| crystal | symmetry | method | result |
|---|---|---|---|
| Fe dissolved in Cu at 650 K | - | ML-r2SCAN | free energy of segregation to grain boundaries -0.14 eV |
| CuGeAsS (010) surface | Pca2_1 | ML-RPBE | adsorption energy of C by RPBE 4.22 eV |
| Rb12Sn2CO12 | Pmmm | ML-r²SCAN+rVV10 | bulk modulus 33.6 GPa |
| Ge20H25NO5 | C2 | ML-r²SCAN+rVV10 | hole mass 3.4 m_e |